Estimates, from a fitted model

Typical value at room temperature, ML-estimated average atomic volume of Zn3Pb2W2: 19.51 Å³ per atom
Typical value at room temperature, ML-estimated average atomic volume of B(As2Rh3)2 (space group P-6m2): 13.21 Å³ per atom
Typical value at room temperature, ML-estimated average atomic volume of GeH4GaBr: 16.81 Å³ per atom
Typical value at room temperature, ML-estimated average atomic volume of Mn2SeO: 17.63 Å³ per atom
Typical value at room temperature, ML-estimated average atomic volume of Mn2SiS4F2: 18.53 Å³ per atom
Typical value at room temperature, ML-estimated average atomic volume of W5Se3O15: 13.45 Å³ per atom